Properties predicted by machine learning for possibly hypothetical materials

[ML-DFT (r2SCAN)] Sr3Mo2N6 (space group Imm2), at 300 K: lattice contribution to thermal conductivity in the isotopically pure limit = 6.3 W/m-K
[ML-r2SCAN and HSE06] SrCoRhO6 (space group P1): static dielectric constant ε0 = 15.6